Surrogate-model predictions

## δ-NbN(100) covered by bcc V(110)
estimated r2SCAN+rVV10 results
interfacial work of separation: 3.92 J/m2

## I41md NbP(001) on Pnma Ca2Si(100)
estimated r2SCAN+rVV10 results
remark: this method failed a lab check: work of separation
interfacial work of separation: 1.96 J/m2

## monoclinic Nb₂Se(001) covered by tetragonal V₃B₂(110)
estimated r2SCAN+rVV10 results
interfacial work of separation: 3.02 J/m2

## cubic CdSe(100) covered by cubic BaZrO₃(100)
estimated r2SCAN+rVV10 results
interfacial work of separation: 1.01 J/m2

## hexagonal Nb₅N₆(10-10) covered by CsCl-type TbZn(100)
estimated r2SCAN+rVV10 results
interfacial work of separation: 4.16 J/m2

## orthorhombic CaAg(010) covered by cubic TiC(100)
estimated r2SCAN+rVV10 results
interfacial work of separation: 1.61 J/m2

## tetragonal TiH₂(112) covered by hexagonal Zr(10-11)
estimated r2SCAN+rVV10 results
interfacial work of separation: 2.75 J/m2

## Pnma Co2Si(100) on C2/c ZrMo2O8(20-1)
estimated r2SCAN+rVV10 results
remark: this method failed a lab check: work of separation
interfacial work of separation: 1.87 J/m2

## cubic CuBr(110) covered by cubic HfRu(110)
estimated r2SCAN+rVV10 results
remark: this method failed a lab check: work of separation
interfacial work of separation: 1.88 J/m2

## monoclinic Cu₂GeS₃(010) covered by pyrite-type RuTe₂(110)
estimated r2SCAN+rVV10 results
interfacial work of separation: 0.93 J/m2

## fcc Ni(111) covered by cubic TiIr₃(100)
estimated r2SCAN+rVV10 results
interfacial work of separation: 5.22 J/m2

## Fm-3m Al(100) on Pnma ZrPtGe(100)
estimated r2SCAN+rVV10 results
interfacial work of separation: 3.2 J/m2

## tetragonal NbPd₃(001) covered by hexagonal LaZn₅(10-10)
estimated r2SCAN+rVV10 results
interfacial work of separation: 3.45 J/m2

## film of NiAl(110) on Nb₂O₅(111) (B-type pentoxide type)
estimated r2SCAN+rVV10 results
remark: this method failed a lab check: a work of adhesion's change between two substrates
interfacial work of separation: 1.07 J/m2

## hexagonal NbSi₂(0001) covered by monoclinic Pt₃Si(11-1)
estimated r2SCAN+rVV10 results
interfacial work of separation: 3.95 J/m2

## 6H SiC(0001)B covered by orthorhombic InS(101)
estimated r2SCAN+rVV10 results
interfacial work of separation: 1.84 J/m2

## cubic YbHg(100) covered by orthorhombic Ru₅Si₃(010)
estimated r2SCAN+rVV10 results
interfacial work of separation: 2.91 J/m2

## orthorhombic In₄Se₃(100) covered by orthorhombic CsPbBr₃(010)
estimated r2SCAN+rVV10 results
interfacial work of separation: 0.49 J/m2

## tetragonal W₅Si₃(110) covered by hexagonal Pr(0001)
estimated r2SCAN+rVV10 results
interfacial work of separation: 3.21 J/m2

## SiO₂(001) [P4₁2₁2] covered by cubic TaN(100)
estimated r2SCAN+rVV10 results
remark: this method failed a lab check: work of separation
interfacial work of separation: 2.18 J/m2

## Fdd2 PtF4(100) on P-3m1 Ba5Nb4O15(0001)
estimated r2SCAN+rVV10 results
interfacial work of separation: 1.17 J/m2

## fcc Pt(111) covered by orthorhombic Zr₂Se(100)
estimated r2SCAN+rVV10 results
interfacial work of separation: 3.5 J/m2

## cubic ScB₁₂(111) covered by hexagonal Ni₃N(0001)
estimated r2SCAN+rVV10 results
interfacial work of separation: 5.53 J/m2

## fcc Pd(100) covered by tetragonal NbAs(101)
estimated r2SCAN+rVV10 results
interfacial work of separation: 3.72 J/m2